# Learned estimates of DFT results for real and hypothetical materials (not calculations)

Calculations on Ge on P's site in Ba3In2P4 (C2/c) with ML-r²SCAN+rVV10 with HSE06 band edges (remark: further charges may be stable) yield a (0/1-) charge transition level above the VBM of 0.56 eV.
Calculations on a tellurium-site vacancy in AlGe$_9$Te$_{10}$Ir$_6$ (P$\bar{1}$) with ML-r²SCAN with HSE06 band edges (remark: further charges may be stable) yield a (0/1-) charge transition level above the VBM of 0.56 eV.